Estimates for ideal, clean interfaces

| formula | functional | remark | work of separation [J/m²] |
|---|---|---|---|
| Zr(0001)/NbGa3(001) interface | estimated r2SCAN+rVV10 | - | 3.8 |
| Bi(0001) bonded to Y2Si2O7(111) | estimated r2SCAN+rVV10 | this method failed a lab check: a work of adhesion's change between two substrates | 0.4 |
| Fm-3m La(111) on P63/mmc MoTe2(0001) | estimated r2SCAN+rVV10 | this method failed a lab check: work of separation | 1.4 |
| Rh(111) bonded to ZrC(001) | estimated r2SCAN+rVV10 | this method has passed no lab check, and failed one on pairs that react | 3.7 |
| PdAs2(110)/Ba2Nb5O9(001) interface | estimated r2SCAN+rVV10 | - | 1.2 |
| CaP(10-10)/Ge(100) interface | estimated r2SCAN+rVV10 | - | 1.6 |
| Cs(110)/ZrTe2(0001) interface | estimated r2SCAN+rVV10 | - | 0.8 |
| I41/amd MoB(001) on P-3m1 CaI2(0001) | estimated r2SCAN+rVV10 | this method failed a lab check: work of separation | 0.3 |
| SrN2O6(110)/GeSe(001) interface | estimated r2SCAN+rVV10 | - | 0.2 |
| VRh3(110)/RbSmO2(10-14) interface | estimated r2SCAN+rVV10 | this method failed a lab check: work of separation | 1.6 |
| Pd3S(001)/HgI2(001) interface | estimated r2SCAN+rVV10 | this method failed a lab check: work of separation | 1.2 |
| MgO(100)/BaB2O4(11-20) interface | estimated r2SCAN+rVV10 | - | 0.8 |
| YB12(111)/cubic C(111) interface | estimated r2SCAN+rVV10 | this method failed a lab check: work of separation | 6.7 |
| Hf(0001) bonded to baddeleyite-structured ZrO2(111) | estimated r2SCAN+rVV10 | this method failed a lab check: a work of adhesion's change between two substrates | 2.4 |
| Nb3Au(110)/TaN(10-10) (P-6m2) interface | estimated r2SCAN+rVV10 | - | 4.1 |
| TmAu(110)/BeSe(110) interface | estimated r2SCAN+rVV10 | this method failed a lab check: work of separation | 1.4 |
| Sn(110)/Ba2SnO4(001) interface | estimated r2SCAN+rVV10 | this method failed a lab check: work of separation | 0.7 |
| SrSn2As2(0001)/KTbS2(0001) interface | estimated r2SCAN+rVV10 | this method failed a lab check: work of separation | 0.3 |
| CoSn2(110)/K3Bi(0001) interface | estimated r2SCAN+rVV10 | this method failed a lab check: work of separation | 0.9 |
| WS2(0001)/ZnPdF6(0001) interface | estimated r2SCAN+rVV10 | - | 0.4 |
| P-31m Ta2N(11-2-1) on Fm-3m SrO(100) | estimated r2SCAN+rVV10 | this method failed a lab check: work of separation | 1 |
| PdHg(110)/YCo5(10-10) interface | estimated r2SCAN+rVV10 | - | 2.8 |
| Sb2S3(100)/ThNiSn(110) interface | estimated r2SCAN+rVV10 | - | 1.9 |
| TiTc(111)/Li3P(10-10) interface | estimated r2SCAN+rVV10 | this method failed a lab check: work of separation | 2.4 |
| Pm-3m FeNi3(110) on Pm-3m Ni3Ge(111) | estimated r2SCAN+rVV10 | - | 3.7 |
| ScGe(001)/TaB2(0001) interface | estimated r2SCAN+rVV10 | - | 3.3 |
| MoSi2(001)/TmIn3(100) interface | estimated r2SCAN+rVV10 | - | 2.6 |
| RbLaSe2(10-14)/LaTaO4(001) interface | estimated r2SCAN+rVV10 | - | 0.6 |
| WC(10-10)/BaMoO3(111) interface | estimated r2SCAN+rVV10 | - | 3.8 |
| MnPd(110)/tetragonal BaTiO3(210) interface | estimated r2SCAN+rVV10 | this method failed a lab check: work of separation | 1.6 |
| Ag3Sn(021)/MgF2(100) interface | estimated r2SCAN+rVV10 | this method failed a lab check: work of separation | 0.4 |
| Re(0001)/Ti2O3(0001) interface | estimated r2SCAN+rVV10 | - | 2.4 |